Estimates for ideal, clean interfaces

surrogate r2SCAN+rVV10 predicts that the LuNbO₄ (110)/SrO (100) interface has a work of separation (WoS) of 0.98 J/m2.
surrogate r2SCAN+rVV10 predicts that the CaAg (001)/YOF (0001) interface (remark: this method failed a lab check: work of separation) has a work of separation (WoS) of 0.62 J/m2.
surrogate r2SCAN+rVV10 gives the Pt₃Ge (101)/Ba₃P₂O₈ (0001) interface (remark: this method failed a lab check: work of separation) a work of separation (WoS) of 0.73 J/m2.
surrogate r2SCAN+rVV10 predicts that Pm-3m ScAl3(111) on R-3m LiCoO2(0001) (remark: this method failed a lab check: work of separation) has a work of separation (WoS) of 0.98 J/m2.
surrogate r2SCAN+rVV10 gives the PtIn₂ (111)/Pd₄Se (001) interface a work of separation (WoS) of 3.07 J/m2.
surrogate r2SCAN+rVV10 gives the ZnV₂O₆ (001)/GaF₃ (101̄4) interface a work of separation (WoS) of 0.79 J/m2.
surrogate r2SCAN+rVV10 gives the PaAs₂ (001)/PbI₂ (0001) interface (remark: this method failed a lab check: work of separation) a work of separation (WoS) of 0.33 J/m2.
surrogate r2SCAN+rVV10 gives the PrCd (110)/Ti₂N (111) interface a work of separation (WoS) of 2.58 J/m2.
surrogate r2SCAN+rVV10 predicts that the hexagonal NbN (101̄0)/Ir₂Si (001) interface has a work of separation (WoS) of 2.34 J/m2.
surrogate r2SCAN+rVV10 predicts that the TaSb₂ (001)/LaPd₃ (111) interface has a work of separation (WoS) of 2.71 J/m2.
surrogate r2SCAN+rVV10 predicts that P-31m Ta2N(10-10) on I-4 Zr3Te(100) has a work of separation (WoS) of 3.65 J/m2.
surrogate r2SCAN+rVV10 predicts that the Ni₃P (110)/Ta₂Ni (110) interface has a work of separation (WoS) of 4.59 J/m2.
surrogate r2SCAN+rVV10 gives the Li (110)/NaInSe₂ (011̄2) interface (remark: this method failed a lab check: work of separation) a work of separation (WoS) of 2.02 J/m2.
surrogate r2SCAN+rVV10 predicts that the TbAs (100)/Si (100) interface (remark: this method failed a lab check: work of separation) has a work of separation (WoS) of 1.37 J/m2.
surrogate r2SCAN+rVV10 gives the ScPdSb (100)/RbNdSe₂ (101̄4) interface a work of separation (WoS) of 1.11 J/m2.
surrogate r2SCAN+rVV10 predicts that the HfRu (100)/SrO (100) interface (remark: this method failed a lab check: work of separation) has a work of separation (WoS) of 1.3 J/m2.
surrogate r2SCAN+rVV10 predicts that the Mo (100)/Ni₃B (010) interface has a work of separation (WoS) of 5.27 J/m2.
surrogate r2SCAN+rVV10 gives the Cu (110)/Ga₂Te₅ (121) interface (remark: this method failed a lab check: work of separation) a work of separation (WoS) of 1.6 J/m2.
surrogate r2SCAN+rVV10 gives the NbP (101)/NiSi (111) interface a work of separation (WoS) of 3.74 J/m2.
surrogate r2SCAN+rVV10 predicts that the Nb₃B₂ (111)/Ti₃InN (110) interface has a work of separation (WoS) of 4.69 J/m2.
surrogate r2SCAN+rVV10 gives the YbPd (110)/TaP (001) interface a work of separation (WoS) of 3.12 J/m2.
surrogate r2SCAN+rVV10 predicts that the Be (0001)/Ir (111) interface has a work of separation (WoS) of 5.22 J/m2.
surrogate r2SCAN+rVV10 gives I-42d CuAlSe2(110) on P21/c Sr2B2O5(001) a work of separation (WoS) of 1.15 J/m2.
surrogate r2SCAN+rVV10 predicts that Cd(0001) on VSi2(11−21) (C40 structure) (remark: this method has passed no lab check, and failed one on pairs that react) has an interfacial cleavage energy of 1.36 J/m2.